Machine-learning estimates, not calculations

[ML-r²SCAN+rVV10] hexagonal Ni3N(0001) on orthorhombic WTe2(001): work of interfacial separation = 1.65 J/m2
[ML-r²SCAN+rVV10] cubic CrN(100) on tetragonal PtS(112): work of interfacial separation = 1.34 J/m2
[ML-r²SCAN+rVV10] orthorhombic CuTe(001) on monoclinic Y2SiO5(10-1) (remark: this method failed a lab check: work of separation): work of interfacial separation = 0.28 J/m2
[ML-r²SCAN+rVV10] orthorhombic Ir3Si4(100) on hexagonal WC(10-10): work of interfacial separation = 3.41 J/m2
[ML-r²SCAN+rVV10] interface between CuAu(101) and NiSi2(110) (remark: this method has passed no lab check, and failed one on pairs that react): work of separation (WoS) = 2.47 J/m2
[ML-r²SCAN+rVV10] cubic LaPb3(100) on tetragonal Cu2ZnSnS4(100) (remark: this method failed a lab check: work of separation): work of interfacial separation = 1.39 J/m2
[ML-r²SCAN+rVV10] trigonal Co2AlSi2(0001) on hexagonal NiAs(10-11): work of interfacial separation = 2.54 J/m2
[ML-r²SCAN+rVV10] tetragonal ZrSiSe(001) on orthorhombic HfSi2(001): work of interfacial separation = 0.85 J/m2
[ML-r²SCAN+rVV10] tetragonal CuAl2(101) on tetragonal TiAl(101): work of interfacial separation = 2.92 J/m2
[ML-r²SCAN+rVV10] interface between W(110) and WO3(001) (remark: this method failed a lab check: a work of adhesion's change between two substrates): work of separation (WoS) = 1.65 J/m2
[ML-r²SCAN+rVV10] orthorhombic PtGe2(110) on cubic LiH(100) (remark: this method failed a lab check: work of separation): work of interfacial separation = 0.43 J/m2
[ML-r²SCAN+rVV10] cubic ScPt3(110) on cubic TaN(100): work of interfacial separation = 3.51 J/m2
[ML-r²SCAN+rVV10] Pm-3m RuAl(110) on P4mm BaTiO3(210) (remark: this method failed a lab check: work of separation): work of interfacial separation = 1.75 J/m2
[ML-r²SCAN+rVV10] trigonal Ta2C(01-11) on hexagonal Ti(10-11): work of interfacial separation = 4.52 J/m2
[ML-r²SCAN+rVV10] cubic YMg(100) on monoclinic CoGe(110): work of interfacial separation = 3.19 J/m2
[ML-r²SCAN+rVV10] Fd-3m PrPt2(100) on Cmce Bi2TeO6(010) (remark: this method failed a lab check: work of separation): work of interfacial separation = 3.01 J/m2
[ML-r²SCAN+rVV10] interface between CuZn(110) and Sn-ended CaSnO3(010) (remark: this method failed a lab check: a work of adhesion's change between two substrates): work of separation (WoS) = 1.52 J/m2
[ML-r²SCAN+rVV10] P63mc ZnO(0001)B on P-3m1 ZrSe2(0001): work of interfacial separation = 0.59 J/m2
[ML-r²SCAN+rVV10] cubic NdTe(100) on tetragonal TaTe4(110): work of interfacial separation = 0.8 J/m2
[ML-r²SCAN+rVV10] hexagonal Ru2B3(10-12) on orthorhombic Mo2C(101): work of interfacial separation = 4.75 J/m2
[ML-r²SCAN+rVV10] HfO2(001) [Pbca] on tetragonal Y2Ge2O7(001): work of interfacial separation = 2.37 J/m2
[ML-r²SCAN+rVV10] cubic Pd(100) on tetragonal Cu2CdSiTe4(103) (remark: this method failed a lab check: work of separation): work of interfacial separation = 2.57 J/m2
[ML-r²SCAN+rVV10] tetragonal PdHg(110) on cubic FeNi3(111): work of interfacial separation = 3 J/m2
[ML-r²SCAN+rVV10] interface between Cd(0001) and YB6(111) (remark: this method has passed no lab check, and failed one on pairs that react): work of separation (WoS) = 0.9 J/m2